Machine-learning estimates, not calculations

We ran ML-estimated r2SCAN+rVV10 on Fm-3m Pd(100) on P63/mmc Ti2InN(10-10) and found that its work of separation per unit area is 3.09 J m-2.
We ran ML-estimated r2SCAN+rVV10 on FeSi-type RhSi(001) covered by Ir(111) (remark: this method has passed no lab check, and failed one on pairs that react) and found that its interface separation energy is 3.67 J m-2.